Machine-learning estimates, not calculations

* baddeleyite-type hafnia, molybdenum–niobium defect pair (Mo$_\text{Hf}$–Nb$_\text{Hf}$): surrogate HSE binding energy (positive if they attract) (between neutral defects) 0.05 eV